Estimated by a model fitted to DFT

Calculations on SrSn(010) with a NbP(103) overlayer with ML-estimated r2SCAN+rVV10 yield a work of interfacial separation of 1.21 J/m^2.